Neural-network predictions for real and hypothetical materials:

Calculations on Ru(0001) on BAs(110) (zinc blende structure) with ML-r2SCAN+rVV10 (remark: this method failed a lab check) yield a work of separation W_sep of 3.04 J/m².
With ML-r2SCAN+rVV10, we obtain for the interface between Sb(0001) and PtCoO2(11−20) (remark: this method failed a lab check) a work of separation W_sep of 1.12 J/m².
With ML-r2SCAN+rVV10, we obtain for the interface between Cu(001) and anatase-type TiO2(001) (remark: this method failed a lab check) a work of separation W_sep of 1.20 J/m².
With ML-r2SCAN+rVV10, we obtain for the interface between Y(0001) and LaScO3(100) (remark: this method failed a lab check) a work of separation W_sep of 1.86 J/m².